Estimates, from a fitted model

# ML-estimated coefficient of linear thermal expansion [10⁻⁶/K]; ML-estimated highest phonon frequency [cm⁻¹]; ML-estimated bulk modulus B [GPa]; ML-estimated volume per atom V₀ [Å³ per atom]; ML-estimated enthalpy of formation [eV per atom]
CeO (Fm-3m) is 11.7, 272, 130, 16.14, -3.17
intermetallic Ti0.9Nb0.1 (No. 63) is 10.0, 269, 100, 17.61, -0.02
Te2S3Br2 (No. 15) is 30.2, 393, 14, 29.7, -0.13
ZnHO2 is 11.5, 3074, 54, 10.33, -1.31
Ti3Si2Ge is 10.1, 456, 140, 15.24, -0.75
yttrium nickel magnesium oxide (YNi0.7Mg0.3O3) is 10.2, 642, 170, 10.97, -2.75
holmium manganese boride (Ho2MnB6) (No. 55) is 7.8, 891, 190, 10.36, -0.69
Na0.66CoS0.1O1.9 is 14.8, 794, 90, 11.43, -1.55
sodium strontium chloride (NaSrCl3) is 32.4, 238, 26, 26.7, -2.55
intermetallic Ta5Ti4 is 7.2, 255, 140, 17.86, -0.02
Mo0.94Te2W0.06 is 9.0, 292, 38, 24.9, -0.30
zinc platinum nitride (Zn2PtN2) is 10.3, 637, 160, 11.88, -0.05
TbV10Fe6Ge8B4 is 10.1, 565, 180, 12.74, -0.46
manganese bromide (MnBr) is 25.6, 216, 23, 24.3, -0.84
CaMgSi1.92Ge0.08O6 is 8.9, 1071, 110, 10.98, -3.30
VHO2 is 13.0, 1872, 130, 8.69, -2.04